Surrogate-model predictions

C15 HfMo2(110)/trigonal BaSb2O6(10-11) interface / ML-r2SCAN+rVV10 (remark: this method failed a lab check: work of separation) / ideal work of separation (W_sep) 3.78 J/m2
P4/nmm PaAs2(001) on Pm-3m LaPd3(100) / ML-r2SCAN+rVV10 / ideal work of separation (W_sep) 3.18 J/m2
Fm-3m InTe(100) on F-43m GaAs(100) / ML-r2SCAN+rVV10 (remark: this method failed a lab check: work of separation) / ideal work of separation (W_sep) 0.83 J/m2
P63/mmc MnBi(10-10) on Fd-3m ZrW2(110) / ML-r2SCAN+rVV10 / ideal work of separation (W_sep) 2.81 J/m2
hexagonal Cd(0001)/monoclinic SrAl4O7(001) interface / ML-r2SCAN+rVV10 (remark: this method failed a lab check: work of separation) / ideal work of separation (W_sep) 0.74 J/m2
cubic TiNiSn(110)/tetragonal AlInAs2(100) [zincblende (110)] interface / ML-r2SCAN+rVV10 / ideal work of separation (W_sep) 2.52 J/m2
cubic TmMg(110)/zinc-blende AlSb(110) interface / ML-r2SCAN+rVV10 (remark: this method failed a lab check: work of separation) / ideal work of separation (W_sep) 1.82 J/m2
β-Ta2N(0001)/rhombohedral Sr3P2O8(0001) interface / ML-r2SCAN+rVV10 (remark: this method failed a lab check: work of separation) / ideal work of separation (W_sep) 0.89 J/m2